At the ML-r²SCAN level, Sc₂MgCBi in P4/mmm shows an elastic stiffness C11 of 189 GPa.
At the ML-r²SCAN level, NbTaTiO₆ in P1̄ shows an elastic stiffness C11 of 316 GPa.
According to ML-r2SCAN+rVV10, C₃H₇NO₄ in Pna2₁ has an elastic stiffness C11 of 34 GPa.
At the ML-r²SCAN level, RhRuCoV in Pmmm shows an elastic stiffness C11 of 348 GPa.
At the ML-r2SCAN+rVV10 and r2SCAN level, Gd₂CaTe₄ in I4̄2d shows an elastic stiffness C11 of 95 GPa.
At the ML-r²SCAN level, SrRhAgP in P4/nmm shows an elastic stiffness C11 of 140 GPa.
At the ML-r²SCAN level, La24AlGa7Cu4 in Cmcm shows an elastic stiffness C11 of 62 GPa.
According to ML-r²SCAN, MgTa3Ti9Hg in C2/c has an elastic stiffness C11 of 186 GPa.
According to ML-r²SCAN, Cs₂ThSb₂O₈ in I4₁/amd has an elastic stiffness C11 of 175 GPa.
According to ML-r²SCAN, Hf₂Th₂Ge₂RhC in P4̄3m has an elastic stiffness C11 of 212 GPa.
According to ML-r2SCAN+rVV10, Sr₂SbGaSe₅ in Cmc2₁ has an elastic stiffness C11 of 93 GPa.
At the ML-r2SCAN+U level, SnCoSc₂O₆ in P2₁/c shows an elastic stiffness C11 of 303 GPa.
At the ML-r2SCAN+rVV10 level, Sn₃Ca₂O₈ in C2/m shows an elastic stiffness C11 of 177 GPa.
According to ML-r²SCAN, Sn₂Au₇Rb₄ in R3̄m has an elastic stiffness C11 of 56 GPa.
At the ML-r²SCAN level, AlZnScY in F4̄3m shows an elastic stiffness C11 of 111 GPa.
According to ML-r²SCAN, SnBa₅Ge₂ in I4/mcm has an elastic stiffness C11 of 48 GPa.
According to ML-r²SCAN, Zn₆WGe in Pm3̄ has an elastic stiffness C11 of 196 GPa.
At the ML-r²SCAN level, PtMg2 in C2/m shows an elastic stiffness C11 of 144 GPa.
At the ML-r²SCAN level, Nb2In2NiPt3Au in P4/mbm shows an elastic stiffness C11 of 263 GPa.
According to ML-r²SCAN, Ti7CrN8 in Fm-3m has an elastic stiffness C11 of 582 GPa.
At the ML-r²SCAN level, AlZn₂Sr₅ in I4/mcm shows an elastic stiffness C11 of 38 GPa.
At the ML-r²SCAN level, Sr2YPaAs4 in P2/m shows an elastic stiffness C11 of 118 GPa.
At the ML-r²SCAN level, BaSnGe in P4/nmm shows an elastic stiffness C11 of 57 GPa.
According to ML-r²SCAN, GeSe₂S₆ in Pa3̄ has an elastic stiffness C11 of 40 GPa.
According to ML-r²SCAN, AlSrSe₂ in Pm has an elastic stiffness C11 of 67 GPa.
At the ML-r2SCAN+U level, Ni₂ZnO₄ in P2/c shows an elastic stiffness C11 of 278 GPa.
According to ML-r²SCAN, AlCo₆Si₅ in Immm has an elastic stiffness C11 of 387 GPa.
At the ML-r²SCAN level, Nb₂TiMgO₈ in P2 shows an elastic stiffness C11 of 285 GPa.
At the ML-r²SCAN level, Lu3Ni6Sn2 in I4/mmm shows an elastic stiffness C11 of 173 GPa.
At the ML-r2SCAN+U level, Cs₂CaO₄ in C2/c shows an elastic stiffness C11 of 70 GPa.
According to ML-r²SCAN, CuCr₄GeC₂ in P6̄m2 has an elastic stiffness C11 of 265 GPa.
According to ML-r2SCAN+rVV10, LiBr in P6₃mc has an elastic stiffness C11 of 34 GPa.